Estimates from a network trained on simulations for real and hypothetical materials (not simulated directly).

compound & symmetry & case & theory & remark & result \\
\hline
Ba$_{4}$CuAlSb$_{4}$ & I222, orthorhombic & hydrogen in an interstitial position (H$_{i}$), optimal growth conditions for forming the defect & ML-r2SCAN+rVV10 with HSE06 band edges & further charges may be stable & defect formation energy E^f for a mid-gap Fermi level 1.01 eV \\
NaErTe$_{2}$ & R$\bar{3}$m, rhombohedral & vacancy on the sodium sublattice (V$_{Na}$), optimal growth conditions for forming the defect & ML-r2SCAN+rVV10 with HSE06 band edges & further charges may be stable & defect formation energy E^f for a mid-gap Fermi level 0.07 eV \\
Li$_{6}$Mn$_{2}$ON$_{2}$S & P4bm, tetragonal & terbium atom occupying a lithium lattice site (Tb$_{Li}$), optimal growth conditions for forming the defect & ML-r2SCAN with HSE06 band edges & further charges may be stable & defect formation energy E^f for a mid-gap Fermi level 2.41 eV \\
BaCr2Te4 & Pmmn & Cr on Te's site, in the growth that favours it most & ML-r2SCAN with HSE06 band edges & further charges may be stable & defect formation energy E^f for a mid-gap Fermi level 2.48 eV \\
YSbZn$_{2}$P$_{8}$Te$_{6}$ & P3, trigonal & hydrogen in an interstitial position (H$_{i}$) & an ML model of the study of a defect (r2SCAN+rVV10, against HSE06's band edges) & further charges may be stable & defect formation energy for a midgap Fermi level, minimized over the allowed atomic chemical potentials 1.15 eV \\
Ta$_{3}$(UO$_{6}$)(BO$_{3}$) & P6$_{3}$, hexagonal & oxygen self-interstitial (O$_{i}$), optimal growth conditions for forming the defect & ML-r2SCAN with HSE06 band edges & further charges may be stable & defect formation energy E^f for a mid-gap Fermi level 1.95 eV \\
IrP$_{2}$ & P2$_{1}$/c, monoclinic & hydrogen in an interstitial position (H$_{i}$), optimal growth conditions for forming the defect & ML-r2SCAN with HSE06 band edges & further charges may be stable & defect formation energy E^f for a mid-gap Fermi level 1.81 eV \\
SrY$_{2}$S$_{4}$ & Pnma, orthorhombic & lanthanum atom occupying a strontium lattice site (La$_{Sr}$), optimal growth conditions for forming the defect & ML-r2SCAN with HSE06 band edges & further charges may be stable & defect formation energy E^f for a mid-gap Fermi level -1.11 eV \\
CuInZrSe$_{3}$ & Cmcm, orthorhombic & magnesium atom occupying a copper lattice site (Mg$_{Cu}$), optimal growth conditions for forming the defect & ML-r2SCAN with HSE06 band edges & further charges may be stable & defect formation energy E^f for a mid-gap Fermi level 0.58 eV \\
SiC & P6$_{3}$mc, hexagonal & copper atom occupying a silicon lattice site (Cu$_{Si}$) & an ML model of the study of a defect (r2SCAN, against HSE06's band edges) & further charges may be stable & defect formation energy for a midgap Fermi level, minimized over the allowed atomic chemical potentials 4.73 eV \\
ordered GaSb$_{0.125}$As$_{0.875}$ & F$\bar{4}$3m, cubic & sulfur atom occupying an arsenic lattice site (S$_{As}$), optimal growth conditions for forming the defect & ML-r2SCAN with HSE06 band edges & further charges may be stable & defect formation energy E^f for a mid-gap Fermi level 0.55 eV \\
MgV$_{2}$Mo$_{2}$S$_{8}$ & Imm2, orthorhombic & magnesium-on-vanadium antisite defect (Mg$_{V}$), optimal growth conditions for forming the defect & ML-r2SCAN+rVV10 with HSE06 band edges & further charges may be stable & defect formation energy E^f for a mid-gap Fermi level 0.87 eV \\
ordered Sc$_{0.25}$Ga$_{0.75}$N & Cm, monoclinic & zinc atom occupying a scandium lattice site (Zn$_{Sc}$), optimal growth conditions for forming the defect & ML-r2SCAN with HSE06 band edges & further charges may be stable & defect formation energy E^f for a mid-gap Fermi level 0.26 eV \\
Ag$_{3}$NbSe$_{2}$S$_{2}$ & Cmm2, orthorhombic & vacancy on the silver sublattice (V$_{Ag}$), optimal growth conditions for forming the defect & ML-r2SCAN+rVV10 with HSE06 band edges & further charges may be stable & defect formation energy E^f for a mid-gap Fermi level 0.17 eV \\
NaPH$_{2}$Se$_{2}$ & C2/m, monoclinic & vacancy on the sodium sublattice (V$_{Na}$), optimal growth conditions for forming the defect & ML-r2SCAN+rVV10 with HSE06 band edges & further charges may be stable & defect formation energy E^f for a mid-gap Fermi level 0.53 eV \\
ordered Sn$_{0.75}$Ge$_{0.25}$O$_{2}$ & Immm, orthorhombic & yttrium atom occupying a tin lattice site (Y$_{Sn}$), optimal growth conditions for forming the defect & ML-r2SCAN with HSE06 band edges & further charges may be stable & defect formation energy E^f for a mid-gap Fermi level 2.38 eV \\
ordered CdTe$_{0.75}$S$_{0.25}$ & Pmn2$_{1}$, orthorhombic & hydrogen in an interstitial position (H$_{i}$), optimal growth conditions for forming the defect & ML-r2SCAN+rVV10 with HSE06 band edges & further charges may be stable & defect formation energy E^f for a mid-gap Fermi level 1.57 eV \\
Cu2ZnSiS4 & I-42m & Al on Zn's site, in the growth that favours it most & ML-r2SCAN with HSE06 band edges & further charges may be stable & defect formation energy E^f for a mid-gap Fermi level 0.88 eV \\
AlSb & P6$_{3}$mc, hexagonal & silver atom occupying an aluminum lattice site (Ag$_{Al}$), optimal growth conditions for forming the defect & ML-r2SCAN+rVV10 with HSE06 band edges & further charges may be stable & defect formation energy E^f for a mid-gap Fermi level 1.10 eV \\
SiSe2 & I-42d & As on Se's site & an ML model of the study of a defect (r2SCAN+rVV10, against HSE06's band edges) & further charges may be stable & defect formation energy for a midgap Fermi level, minimized over the allowed atomic chemical potentials 0.94 eV \\
TiAs$_{2}$O$_{7}$ & Pa$\bar{3}$, cubic & cobalt atom occupying a titanium lattice site (Co$_{Ti}$) & an ML model of the study of a defect (r2SCAN, against HSE06's band edges) & further charges may be stable & defect formation energy for a midgap Fermi level, minimized over the allowed atomic chemical potentials 1.61 eV \\
ScPO$_{4}$ & P6$_{4}$22, hexagonal & vacancy on the phosphorus sublattice (V$_{P}$), optimal growth conditions for forming the defect & ML-r2SCAN with HSE06 band edges & further charges may be stable & defect formation energy E^f for a mid-gap Fermi level 6.37 eV \\
ordered Mg$_{0.4}$Cd$_{0.6}$Te$_{0.2}$S$_{0.8}$ & I$\bar{4}$m2, tetragonal & hydrogen atom occupying a sulfur lattice site (H$_{S}$), optimal growth conditions for forming the defect & ML-r2SCAN+rVV10 with HSE06 band edges & further charges may be stable & defect formation energy E^f for a mid-gap Fermi level 1.75 eV \\
cuspidine (Ca$_{4}$Si$_{2}$O$_{7}$F$_{2}$) & - & gallium atom occupying a silicon lattice site (Ga$_{Si}$), optimal growth conditions for forming the defect & ML-r2SCAN with HSE06 band edges & further charges may be stable & defect formation energy E^f for a mid-gap Fermi level 0.40 eV \\